Estimated by a model fitted to DFT

R-3m thallium bismuth sulfide (10-14) covered by Pm-3m Sc3InN (110) by ML-predicted r2SCAN+rVV10 (remark: this method failed a lab check: work of separation) => work of interfacial separation 1.99 J/m2
I4/mmm Gd2BiO2(103) on I4/mcm SrS2(112) by ML-predicted r2SCAN+rVV10 (remark: this method failed a lab check: work of separation) => work of interfacial separation 1.25 J/m2